Approximate values from a learned model for real and hypothetical materials (not simulated directly):

Task: estimate the ML-DFT (r2SCAN) result for Hg₂VO₃ (space group C2/m).
Answer: hole eff. mass 0.51 m₀

Q: What does ML-HSE06 with spin-orbit coupling where it matters, averaged at 300 K, over all directions give for Tl₂MgSiO₄ (space group I4̄2m)?
A: The direction-averaged hole mass from HSE06 is 0.97 m₀.

Task: estimate the ML-DFT (r2SCAN) result for Rb₄Be₃O₅ (space group C2/c).
Answer: hole eff. mass 12.7 m₀

Task: estimate the ML-DFT (r2SCAN) result for Sr2HfTcO6 (space group Fm-3m).
Answer: hole eff. mass 1.92 m₀